Within ML-HSE06, Na5Ca6AsWSe13 (C2, no. 5) is found to have an estimated E_gap of 1.4 eV.
Y3Ag4Mn4 (Immm) was studied in ML-r2SCAN, where its Drude plasma energy ħΩ_p equals 2.5 eV.
MgGa2SiS8 (Cmmm, no. 65) was studied in ML-r²SCAN+U, where its estimated E_gap equals 1.0 eV.
Within ML-HSE06, As on S's site in TiS3 (P21/m) (remark: further charges may be stable) is found to have an E(0/1-) - E_VBM of 0.6 eV.
Ga3TiRh4 (P63/mmc) was studied in ML-r²SCAN, quasi-harmonic to first order, where its r2SCAN-calculated average linear thermal expansivity at room temperature equals 10 10⁻⁶/K.
Within ML-r²SCAN+rVV10 with HSE06 band edges, monolayer antimonene contacted by AuAl2(111) (remark: this method failed a lab check) is found to have an electron Schottky barrier of 0.7 eV.
Within ML-r²SCAN+rVV10, amorphous Ge33Sb22Se45 (remark: a learned potential made the glass) is found to have a density ρ of 5.1 g/cm3.
NiAl(110) on MgWO4(010) (wolframite structure) was studied in ML-r²SCAN+rVV10 (remark: this method failed a lab check), where its interfacial work of separation equals 0.6 J/m^2.
SrSnO3/LaAl0.25Sc0.75O3 on SrTiO3(001) was studied in an ML model of a dielectric-dependent hybrid+SOC (remark: this method failed a lab check), where its conduction-band edge of the second layer above that of the first layer equals 2.4 eV.
Within ML-r²SCAN+rVV10, monolayer Sb2Te3 contacted by PtTe is found to have a work of adhesion W_adh for rigid separation of 0.3 J/m^2.
Rh5IrB4 (C2/m, no. 12) was studied in ML-r2SCAN, where its Drude plasma energy ħΩ_p equals 5.1 eV.
Within ML-r²SCAN with HSE06 band edges, I(Se) in Ta2Pt3Se8 (Pbam, no. 55) (remark: further charges may be stable) is found to have an E(1+/0) - E_VBM of 1.0 eV.